Surrogate-model predictions for materials that may not exist

crystal  space group  case  theory  remark  result
largely disordered PtTi on an a-HfO2 substrate  -  -  ML-DFT-r2SCAN  a learned potential made the glass; this method failed a lab check  metal gate effective work function 3.9 eV
W(110) on wurtzite-type GaN(10−10)  -  -  ML-r2SCAN+rVV10 with HSE06 band edges  -  n-SBH 1.1 eV
a-Ti0.7Ta0.3O1.31N0.56 on a GaN substrate  -  -  ML-r2SCAN with hybrid band edges  a learned potential made the glass; this method failed a lab check  CBO (Ti0.7Ta0.3O1.31N0.56 minus GaN) 0.2 eV
TiRbO2  #122  -  ML-r2SCAN+U  -  bulk modulus B0 56 GPa
SnAgY3S7 (11-20)  #173  -  ML-DFT-r2SCAN  -  surface formation energy 0.7 J m-2
Zn2Sr3O5  #61  -  ML-DFT-r2SCAN  -  predicted electronic band gap 2.6 eV
monolayer MoSi2N4 on NbC(100)  -  -  ML-r2SCAN+rVV10 with HSE06 band edges  this method failed a lab check  n-SBH 0.0 eV
KNbO3/NaTa0.5Nb0.5O3 heterojunction on a (001) SrSnO3 substrate  -  -  an ML model of a dielectric-dependent hybrid with spin–orbit coupling  this method failed a lab check  band offset CBM(NaTa0.5Nb0.5O3) − CBM(KNbO3) 0.5 eV
HfNa4Ge2 (1 0 2)  #122  -  ML-r2SCAN+rVV10  -  IP 2.8 eV
AgSi2Sb3  Cc  (010) surface  ML-DFT-r2SCAN  -  hydrogen adsorption energy calculated with the r²SCAN functional -0.3 eV
Au4ZrSm2Sb3  #115  -  ML-DFT-r2SCAN  4f levels left out  predicted electronic band gap 0.0 eV
ordered Cd0.4Zn0.6O (1 1 1)  #4  -  ML-DFT-r2SCAN  -  surface formation energy 1.0 J m-2